Surrogate-model predictions

Ba(110)–IrO2(100) (rutile type) interface | ML-estimated r2SCAN+rVV10 (remark: this method has passed no lab check, and failed one on pairs that react) | ideal work of separation (W_sep) 3.51 J/m2
hexagonal AlB2(0001) on a hexagonal TiB2(10-11) substrate | ML-estimated r2SCAN+rVV10 | separation work 3.44 J/m2
TiSi2(021) [Cmcm] on a cubic RuAl(110) substrate | ML-estimated r2SCAN+rVV10 | separation work 4.01 J/m2
orthorhombic HfSi2(010) on a tetragonal BaCu2O2(001) substrate | ML-estimated r2SCAN+rVV10 (remark: this method failed a lab check: work of separation) | separation work 2.32 J/m2
orthorhombic NiSi(111) on a cubic Au(100) substrate | ML-estimated r2SCAN+rVV10 | separation work 2.72 J/m2
cubic Rh(110) on a tetragonal BaTiO3(100) substrate | ML-estimated r2SCAN+rVV10 (remark: this method failed a lab check: work of separation) | separation work 2.22 J/m2
monoclinic BaBiO3(111) on a cubic InAs(110) substrate | ML-estimated r2SCAN+rVV10 | separation work 1.44 J/m2
cubic LaRh2(110) on a cubic TmIn3(110) substrate | ML-estimated r2SCAN+rVV10 | separation work 3.15 J/m2
cubic HoMg(110) on a monoclinic Ga4GeO8(20-1) substrate | ML-estimated r2SCAN+rVV10 (remark: this method failed a lab check: work of separation) | separation work 2.01 J/m2
cubic HfO2(110) on an orthorhombic Si2N2O(100) substrate | ML-estimated r2SCAN+rVV10 | separation work 2.61 J/m2
tetragonal AgGaSe2(101) on an orthorhombic OsSb2(010) substrate | ML-estimated r2SCAN+rVV10 | separation work 0.75 J/m2
cubic FeRh(110) on a cubic SrMg(110) substrate | ML-estimated r2SCAN+rVV10 | separation work 2.28 J/m2
tetragonal TiAl(001) on a cubic TaIr3(111) substrate | ML-estimated r2SCAN+rVV10 | separation work 5.57 J/m2
hexagonal FeSn(10-10) on a cubic Si(100) substrate | ML-estimated r2SCAN+rVV10 (remark: this method failed a lab check: work of separation) | separation work 2.12 J/m2
hexagonal NbB2(0001) on a cubic SrO(100) substrate | ML-estimated r2SCAN+rVV10 (remark: this method failed a lab check: work of separation) | separation work 1.18 J/m2
cubic K2PdCl6(111) on an orthorhombic SrY2O4(100) substrate | ML-estimated r2SCAN+rVV10 | separation work 0.65 J/m2
tetragonal Ir3Si(101) on an orthorhombic TaNi3(010) substrate | ML-estimated r2SCAN+rVV10 | separation work 5.25 J/m2
R-3m PdCoO2(01-12) on Pmn21 AgCu2PS4(010) | ML-estimated r2SCAN+rVV10 (remark: this method failed a lab check: work of separation) | separation work 0.91 J/m2
TiSi2(010) [Fddd] on a hexagonal Sr(0001) substrate | ML-estimated r2SCAN+rVV10 | separation work 1.86 J/m2
cubic CdS(100) on a SiC(100) [F-43m] substrate | ML-estimated r2SCAN+rVV10 | separation work 3.08 J/m2
tetragonal ZnSnAs2(100) on a tetragonal LaOCl(001) substrate | ML-estimated r2SCAN+rVV10 | separation work 0.35 J/m2
hexagonal WC(11-20) on a hexagonal Lu(0001) substrate | ML-estimated r2SCAN+rVV10 | separation work 4.07 J/m2
cubic PrHg(100) on a cubic LuMg(110) substrate | ML-estimated r2SCAN+rVV10 | separation work 2.04 J/m2
P63/mcm Y5Ge3(10-10) on P63/mmc BaAgSb(0001) | ML-estimated r2SCAN+rVV10 (remark: this method failed a lab check: work of separation) | separation work 1.09 J/m2
cubic K(100) on a tetragonal MoO2(001) substrate | ML-estimated r2SCAN+rVV10 | separation work 0.93 J/m2
cubic TiRe(111) on a tetragonal Dy2O2Te(103) substrate | ML-estimated r2SCAN+rVV10 (remark: this method failed a lab check: work of separation) | separation work 1.99 J/m2
P6/mmm MgB2(0001) on Pm-3m Fe4N(111) | ML-estimated r2SCAN+rVV10 | separation work 5.88 J/m2
cubic Mo(110) on a cubic SrO(100) substrate | ML-estimated r2SCAN+rVV10 (remark: this method failed a lab check: work of separation) | separation work 1.14 J/m2
hexagonal TiB2(10-12) on a cubic Co(111) substrate | ML-estimated r2SCAN+rVV10 | separation work 4.32 J/m2
monoclinic MnPS3(001) on a rhombohedral CdCl2(0001) substrate | ML-estimated r2SCAN+rVV10 | separation work 0.19 J/m2
cubic HfMo2(100) on a cubic Mo3Ge(100) substrate | ML-estimated r2SCAN+rVV10 | separation work 5.15 J/m2
cubic Nb(110) on an orthorhombic PdGe(101) substrate | ML-estimated r2SCAN+rVV10 | separation work 3.59 J/m2